# Properties predicted by machine learning for real and hypothetical materials (not first-principles results)

Calculations on Ca3Mg2Bi10Au5 (space group P4/nmm) with ML-r2SCAN+rVV10 yield a reflectance (550 nm) of 58.9 %.
Calculations on interstitial sulfur (S(i)) in Y3AlS6 (space group Cmc2_1) (under the most favorable growth conditions for the defect) with ML-r2SCAN+rVV10 with HSE06 band edges (remark: further charges may be stable) yield a formation energy with Fermi level at valence band top (charge 0) of 1.32 eV.
With ML-DFT (r2SCAN), we obtain for Sr2Au3Ga (space group Pmm2) a reflectance (dip in reflectance) of 41.7 %.
Calculations on nitrogen replacing oxygen (N(O)) in Sr2CuO2Br (space group R-3m) (under the most favorable growth conditions for the defect) with ML-r2SCAN with HSE06 band edges (remark: further charges may be stable) yield a formation energy with Fermi level at valence band top (charge 0) of 3.61 eV.
Calculations on Ti6RhZn (space group I4/mmm) with ML-DFT (r2SCAN) yield a plasmonic quality −ε1/ε2 at 633 nm of 0.18.
With ML-DFT (r2SCAN), we obtain for Na18Y4Ga3Sn12 (space group P-42m) a volume of 27.4 Å³ per atom.
Calculations on a neutral missing yttrium atom (V(Y)) in BaYSi (space group P2_13) (in the yttrium-rich limit) with ML-DFT (r2SCAN) yield a unrelaxed formation energy of 2.36 eV.
With ML-r2SCAN+rVV10 and r2SCAN, we obtain for Zn3Al2S6 (space group R3) an elastic constant (C13) of 29 GPa.
Calculations on DyCr2Zn2 (space group I4/mmm) with ML-DFT (r2SCAN) yield a least unscreened plasma energy over polarisations of 2.37 eV.
Calculations on C4H11RaBrF4N (space group P2_1/m) with ML-r2SCAN+rVV10 yield a volume of 10.5 Å³ per atom.
With ML-r2SCAN+rVV10, we obtain for Rb3VS3Se (space group R3c) an electron density of states mass of 4.6 m_e.
Calculations on Ni3ZnGa2 (space group P6/mmm) with ML-DFT (r2SCAN) yield a lowest plasma frequency of 3.19 eV.